{"compound": "OsPt3Si4", "space_group": "Pm", "method": "ML-r2SCAN", "elastic modulus c33 [GPa]": 343}
{"compound": "Mn3AlGe4", "space_group": "P21/c", "method": "ML-r2SCAN", "elastic modulus c33 [GPa]": 173}
{"compound": "V5Ru4Ir", "space_group": "P4/mmm", "method": "ML-r2SCAN", "elastic modulus c33 [GPa]": 380}
{"compound": "Co3OF5", "space_group": "Cm", "method": "ML-r²SCAN+U", "elastic modulus c33 [GPa]": 197}